Surrogate-model predictions

estimated r2SCAN+rVV10 predicts that a film of NbO(100) (Pm-3m) on NiAs(10-11) (P6_3/mmc) has a work of separation of 3.3 J/m².
estimated r2SCAN+rVV10 gives R-3m Ba3Nb2O8(0001) on P63/mmc K3Bi(0001) a work of separation of 0.9 J/m².
estimated r2SCAN+rVV10 predicts that a film of MoN(11-20) (P6_3mc) on CoAl(110) (Pm-3m) has a work of separation of 3.3 J/m².
estimated r2SCAN+rVV10 predicts that Ag(111) on Sc-ended ScB2(0001) (aluminium diboride structure) (remark: this method has passed no lab check, and failed one on pairs that react) has a work of separation of 2.8 J/m².
estimated r2SCAN+rVV10 gives a film of TiTc(110) (Pm-3m) on Be(10-11) (P6_3/mmc) a work of separation of 4.3 J/m².
estimated r2SCAN+rVV10 gives a film of ZrN(100) (Fm-3m) on CsCl(100) (Pm-3m) (remark: this method failed a lab check: work of separation) a work of separation of 0.5 J/m².
estimated r2SCAN+rVV10 predicts that a film of KLaO2(10-14) (R-3m) on ZrO2(111) (Fm-3m) has a work of separation of 0.6 J/m².
estimated r2SCAN+rVV10 predicts that a film of HfSi2(001) (Cmcm) on ZrAl3(001) (I4/mmm) has a work of separation of 2.5 J/m².
estimated r2SCAN+rVV10 gives the La(001)/ThO2(110) interface (remark: this method failed a lab check: a work of adhesion's change between two substrates) a work of separation of 1.5 J/m².
estimated r2SCAN+rVV10 predicts that I41/amd Sn(100) on I4/mcm CuAl2(110) has a work of separation of 1.4 J/m².
estimated r2SCAN+rVV10 predicts that a film of Ta4AlC3(0001) (P6_3/mmc) on CaGa4O7(100) (C2/c) (remark: this method failed a lab check: work of separation) has a work of separation of 3.2 J/m².
estimated r2SCAN+rVV10 predicts that a film of BiO2(100) (C2/c) on CaPdF6(01-12) (R-3) has a work of separation of 0.4 J/m².